Surrogate-model predictions

## monoclinic indium gallium zinc oxide in P2/m, Mg–F complex (Mg_{In}–Fᵢ), alloy with ordered site occupancy
estimated HSE results
binding energy Eb (Mg_{In}[-1] + Fᵢ[0] ⇌ (Mg_{In}–Fᵢ)[-1], positive means attraction): 0.47 eV